Machine-learning estimates, not calculations

Compound	Symmetry	Case	Theory	Result
HfZrO4	Pc	Fe_Zr-V_Zr pair, an ordered alloy	estimated HSE06	binding energy (positive if they attract) (Fe_Zr(-1) + v_Zr(-2) → Fe_Zr–v_Zr(-3)) 0.1 eV
Si-I	-	Se substituting for Si paired with a Cr atom at an interstitial site	ML-estimated HSE06	binding energy (positive if they attract) (Fermi level at the valence band's top) -0.34 eV
alpha-Al2O3	-	complex of a missing Al atom and an O_i interstitial	estimated HSE06	defect-pair binding energy for v_Al(0) + O_i(0) → v_Al–O_i(0) 2.57 eV
wurtzite AlN	-	nearest-neighbor pair of zinc on the aluminum site and a carbon atom occupying a nitrogen site	ML-estimated HSE06	charge-conserving binding energy for C_N(0) + Zn_Al(-1) → C_N–Zn_Al(-1) 0.51 eV
monoclinic HfO2	-	Re_Hf-Zr_Hf pair	ML-predicted HSE06	fixed-charge binding energy for Re_Hf(+2) + Zr_Hf(0) → Re_Hf–Zr_Hf(+2) 0 eV
4H-SiC	-	S-on-C substitution directly beside one S atom in place of a host C atom	surrogate HSE06	fixed-charge binding energy for S_C(+2) + S_C(+2) → S_C–S_C(+4) -1.84 eV